Estimates, from a fitted model

Columns: ML-estimated ionization energy [eV]; ML-estimated formation enthalpy [eV/atom]; ML-estimated dielectric constant
SnH6Br3NO | 6.3 -0.69 9.6
SI4 | 6.0 0.08 7.4
CH5N2SnCl3 | 6.8 -0.49 7.1
BiTeH6C2Cl5 | 6.4 -0.44 7.2
Tb2Se3 | 6.1 -2.11 19.8
Ca0.2Ba0.8Cd2Sb2 | 4.2 -0.58 24.5
CdYCsTe3 | 3.3 -1.23 12.2
CuI2 | 5.8 -0.23 7.9
PdSrBr4 | 6.9 -1.41 6.7
Cd3CaGeAs4 | 4.8 -0.39 20.5
Cu2H5C3N4OCl | 6.4 -0.13 4.67
Zr4GaO8 | 7.0 -3.48 19.6
Sn2H5PbSBrO6 | 7.0 -1.22 15.6
Ga3Zn3Sb5 | 5.0 -0.16 18.0
Rb5SiP3 | 2.0 -0.56 10.7
GaF0.01Br2.99 | 8.0 -1.06 4.96
CH6NSiBr3 | 6.7 -0.55 4.35
CdSiSb2 (I-42d) | 5.0 -0.03 15.2
MoSe6BrF6 | 6.9 -1.21 8.0
PH9PdC3Cl2 | 6.7 -0.22 4.09
CoSrOF | 4.3 -2.58 16.2
Co2S3 (cobaltic sulfide) | 5.7 -0.53 14.5
Cs2K3NaSb2 | 2.1 -0.54 14.1
YGdTe3 | 5.2 -1.60 19.9
Er2CCl2 | 5.5 -1.78 14.5